Machine-learning estimates, not calculations

HfO2 (space group Pca2_1, orthorhombic), substitutional nitrogen impurity at the oxygen site neighboring copper in an interstitial position / ML-HSE06 (remark: shallow levels aren't counted) / E(+6/+5) - E_VBM 0.61 eV
zircon (ZrSiO4), substitutional boron impurity at the silicon site neighboring a substitutional boron impurity at the silicon site / ML-estimated HSE06 (remark: shallow levels aren't counted) / E(0/−2) - E_VBM 1.91 eV
fluorite CeO2, cerium divacancy / ML-HSE06 / binding energy Eb (positive if bound) for V(Ce)^{-4} + V(Ce)^{-2} ⇌ (V(Ce)-V(Ce))^{-6} -0.07 eV
diamond-cubic Ge, substitutional phosphorus dopant neighboring a substitutional tellurium dopant / surrogate HSE06 / binding energy Eb (positive if bound) for P(Ge)^{+1} + Te(Ge)^{+2} + 2 e⁻ ⇌ (P(Ge)-Te(Ge))^{+1} 0.33 eV
corundum Al2O3 (space group R-3c, rhombohedral), Mn(i) diffusion, q = 0 / ML-estimated r²SCAN / migration barrier 2.39 eV
α-quartz SiO2 (space group P3221), interstitial F next to interstitial Li / surrogate HSE06 (remark: shallow levels aren't counted) / E(+1/0) - E_VBM 0.77 eV
4H-SiC, substitutional boron impurity at the silicon site neighboring a substitutional yttrium impurity at the carbon site / ML-predicted HSE06 / binding energy Eb (positive if bound) for B(Si)^{-1} + Y(C)^{+2} ⇌ (B(Si)-Y(C))^{+1} 2.9 eV
2H-WSe2 (space group P6_3/mmc, hexagonal), substitutional aluminum impurity at the tungsten site neighboring a substitutional zirconium impurity at the tungsten site / ML-HSE06 / binding energy Eb (positive if bound) for EF = Ev + Eg/2 -0.38 eV